Machine-learning estimates for real and hypothetical materials (not simulated directly)

Calculations on RhTa6C3S6 (C2/m) with ML-DFT (r2SCAN) yield a 33 component of the elastic stiffness tensor in Voigt notation of 197 GPa.